A fitted model's guesses for known or invented materials.

According to ML-r²SCAN, TiFeAl4 [No. 51] has an estimated bandgap energy of 0.0 eV.

At the ML-r²SCAN level, ScTa6Ge [Fm-3m] shows an estimated bandgap energy of 0.0 eV.